ML estimates for possibly hypothetical materials (not simulated directly):

ML-r2SCAN with HSE06 band edges run on GaAs(110) contacted by ZrIr3 (remark: this method failed a lab check) finished: Schottky barrier Φn = 0.51 eV
ML-r2SCAN+rVV10 run on AsSeS3 (P21/m) finished: formation energy = 0.03 eV per atom
ML-r2SCAN meta-GGA run on ErPt6Ga (P4/mmm) finished: formation energy = -0.78 eV per atom
ML-r2SCAN meta-GGA run on Ba3Ga3TaGe2O14 (P2/m) finished: bulk elastic modulus = 95 GPa
ML-r2SCAN with HSE06's shift run on amorphous HfO2-Nb2O5-P2O5-ZrO2 (molar ratio 56:20.7:12.7:10.7) (remark: a learned potential made the glass; this method failed a lab check) finished: estimated Tauc gap = 4.47 eV
ML-r2SCAN+rVV10 run on Sb(0001) on top of Ti-ended Mn5Si3-type Ti5Si3(10−11) (remark: this method failed a lab check) finished: interfacial cleavage energy = 2.02 J m-2
ML-r2SCAN+rVV10 run on K2Sc6Se9 (P-31m) finished: formation energy = -1.90 eV per atom
ML-GGA-PBEsol run on GdY2Hf6GaN5 (P2/m) finished: formation energy = -1.37 eV per atom